A fitted model's guesses for possibly hypothetical materials (not first-principles results).

We ran ML-HSE06 + spin-orbit coupling on the Al$_{0.75}$Ga$_{0.25}$As$_{0.375}$Sb$_{0.625}$/InP$_{0.5}$As$_{0.5}$ interface on a (001) GaAs substrate (remark: this method failed a lab check) and found that its valence band step from InAs$_{0.5}$P$_{0.5}$ to Al$_{0.75}$Ga$_{0.25}$As$_{0.375}$Sb$_{0.625}$ is 0.4 eV.

We ran ML-r2SCAN on Mn3Ni3AsP2 (P-62m) and found that its compression modulus is 136 GPa.

When Ti$_{24}$GaGe$_{4}$Pd$_{3}$ (C2/m) is calculated with ML-r2SCAN, the rigidity modulus is 62 GPa.

We ran ML-r2SCAN on ScHf$_{4}$Rh$_{5}$ (P4/mmm) and found that its ΔE$_{f}$ is -0.9 eV/atom.

We ran ML-r2SCAN+rVV10 on antifluorite Na$_{2}$Te and found that its estimated bandgap energy is 2.6 eV.

We ran ML-r2SCAN+rVV10 with HSE06 band edges on Al(110)/monolayer WSSe (S side down) (remark: this method failed a lab check) and found that its n-type SBH is 0.3 eV.

We ran ML-r2SCAN on a (0001)-oriented Sc$_{2}$Ti$_{2}$Ga$_{3}$Ir$_{3}$ surface (P-62c) and found that its r2SCAN-calculated nitrogen adsorption energy ΔE_N is -1.6 eV.

When a (111)-oriented Au$_{2}$SbP$_{2}$ surface (C2/m) is calculated with ML-r2SCAN, the specific surface energy is 0.5 J/m².

We ran an ML model of a dielectric-dependent hybrid + spin-orbit coupling on the BaTi$_{0.25}$Zr$_{0.75}$O$_{3}$/LaInO$_{3}$ interface on a (001) LaInO$_{3}$ substrate (remark: this method failed a lab check) and found that its valence band step from LaInO$_{3}$ to BaZr$_{0.75}$Ti$_{0.25}$O$_{3}$ is -0.2 eV.

When Br solute in Rh at 400 K is calculated with ML-r2SCAN, the free energy of solute segregation to grain boundaries is -1.5 eV.

When TlAgNpS$_{3}$ (Cmcm) is calculated with ML-r2SCANh, the static ε$_{r}$ is 19.

We ran ML-HSE06 on InHfAsO$_{6}$ (Pna2$_{1}$) (remark: without LO-TO splitting) and found that its ω$_{max}$(Γ) is 821 cm-1.